A fitted model's guesses for real and hypothetical materials (not calculations).

BPbRu2O7 (space group Pmc21) | ML-r2SCAN | predicted band gap 0.00 eV
TiSi2(111) (C54 type) with a Ni(111) overlayer | ML-r2SCAN+rVV10 (remark: this method failed a lab check) | work of separation 3.93 J m⁻²
Hf29.3Pb6O64.7 glass | ML-r2SCAN with HSE06's shift (remark: a learned potential made the glass; this method failed a lab check) | predicted Tauc gap energy ET 4.20 eV
ZrGa2/BeTe(001) metal-semiconductor junction | ML-r2SCAN with HSE06 band edges (remark: this method failed a lab check) | barrier height ΦBn 1.66 eV
orthorhombic MnFe2S4 (manganese iron sulfide) (space group Pca2_1), Va_{S}^{0} center, at the S-rich extreme | ML-r2SCAN | E_f 2.64 eV
NiAs/GaN(10-10) metal-semiconductor junction | ML-r2SCAN | interfacial energy σ 1.63 J m⁻²
monoclinic LaHf5Zr6Pd intermetallic (space group Cm) | ML-r2SCAN | formation energy -0.05 eV per atom
hexagonal Ga3In4Ir4Rh4Zn (space group P-6m2) | ML-r2SCAN | intrinsic resistivity at 300 K 13.4 μΩ·cm